Estimates from a network trained on simulations for real and hypothetical materials (not simulated directly):

When a Mg-on-Al substitution in ordered CuGa0.5Al0.5SeS (space group #5) is calculated with ML-DFT-HSE06 (remark: further charges may be stable), the transition level above valence band (0/-1) is 0.06 eV. When a Zr-on-Te substitution in Nb2SiTe4 (space group #14) is calculated with ML-DFT-HSE06 (remark: further charges may be stable), the transition level above valence band (0/-1) is 0.21 eV.